# Machine-learning estimates for known or invented materials (not first-principles results)

[ML-RPBE] Mg5Zn(NO3)(OH)7F4 in P21, (100)-oriented surface: E_ads(H) from RPBE = 0.1 eV
[ML-BEEF-vdW, on RPBE's structures] TiGa8SiGe in P3m1, (10-11)-oriented surface: energy of adsorption Ead of hydrogen at the BEEF-vdW level = 0.0 eV
[ML-BEEF-vdW, on RPBE's structures] Pb3As24UTe24Se4 in R3m, (0001)-oriented surface: energy of adsorption Ead of hydrogen at the BEEF-vdW level = 0.3 eV
[ML-RPBE] Hg34AlBi33O in P1, (001)-oriented surface: adsorption energy of OH calculated with the RPBE functional = 0.3 eV
[ML-BEEF-vdW, on RPBE's structures] NiS (nickel(II) sulfide) in R-3m, (0001)-oriented surface: energy of adsorption Ead of oxygen at the BEEF-vdW level = 1.9 eV
[ML-RPBE] Ca3LaO4 in R-3m, (0001)-oriented surface: adsorption energy of CO calculated with the RPBE functional = -0.9 eV
[ML-DFT-r2SCAN] ZrFe4Al in F-43m, (111)-oriented surface: r²SCAN adsorption energy of S = -3.0 eV
[ML-DFT-r2SCAN] Pd3Ga2S2 in R-3m, (01-15)-oriented surface: H2O adsorption energy using the regularized-restored SCAN (r²SCAN) functional = -0.6 eV
[ML-RPBE] CrFeAs2 in P-3m1, (01-14)-oriented surface: E_ads(O) from RPBE = 0.2 eV
[an ML model of the study of adsorption in HSE06+D4 (starting from r2SCAN's structures)] Pt3LuSbSe2 in C2/m, (201)-oriented surface: energy of adsorption of sulfur from D4-corrected HSE06 = -0.8 eV
[ML-RPBE] Co4Ir5B in Cm, (001)-oriented surface: E_ads(N) from RPBE = -0.3 eV
[ML-DFT-r2SCAN] TiSi (titanium monosilicide) in Pnma, (210)-oriented surface: r²SCAN adsorption energy of H = -0.2 eV